Machine-learning estimates for possibly hypothetical materials (not first-principles results):

[ML-r2SCAN meta-GGA] GeMg2Pt2 in C2/c, #15: mean interband ε2 from 800 to 2500 nm = 31
[ML-r2SCAN meta-GGA] La3AgPt8 in R3m: mean interband ε2 from 800 to 2500 nm = 37
[ML-r2SCAN meta-GGA] Hf4N7Sc3Zr3 in Ia-3d, #230: mean interband ε2 from 800 to 2500 nm = 34
[ML-r2SCAN meta-GGA] Ni7Co in Fm-3m: mean interband ε2 from 800 to 2500 nm = 35
[ML-r2SCAN meta-GGA] Co4Pt7RhZr4 in Cmm2, #35: mean interband ε2 from 800 to 2500 nm = 36
[ML-r2SCAN meta-GGA] dichromium nitride in P-3m1, #164: mean interband ε2 from 800 to 2500 nm = 24
[ML-r2SCAN meta-GGA] Be3In2Nb in Cmmm, #65: mean interband ε2 from 800 to 2500 nm = 25
[ML-r2SCAN meta-GGA] AlNiSc2 in P4/mmm, #123: mean interband ε2 from 800 to 2500 nm = 25
[ML-r2SCAN meta-GGA] FeI2N3Ni4Ru2 in P4/mmm, #123: mean interband ε2 from 800 to 2500 nm = 25
[ML-r2SCAN meta-GGA] Sc3Ni2Si3 in Cmcm: mean interband ε2 from 800 to 2500 nm = 30
[ML-r2SCAN meta-GGA] Ag7Cd4Tm3 in C2/m, #12: mean interband ε2 from 800 to 2500 nm = 46
[ML-r2SCAN meta-GGA] SbY5 in Cmmm, #65: mean interband ε2 from 800 to 2500 nm = 35